Within ML-r2SCAN+rVV10, the NbC(100)/1L-PtTe<sub>2</sub> contact is found to have an unrelaxed work of separation W<sub>sep</sub> of 0.88 J m-2.